{"formula": "cubic PrB₆ (111)/zinc-blende AgI (110) contact", "xc": "ML-r2SCAN+rVV10 with HSE06 band edges", "remark": "this method failed a lab check; 4f levels left out", "electron barrier [eV]": 0.91}
{"formula": "hexagonal Mo₂GaC (0001)/cubic BaF₂ (111) contact", "xc": "ML-r2SCAN+rVV10 with HSE06 band edges", "remark": "this method failed a lab check", "electron barrier [eV]": 2.51}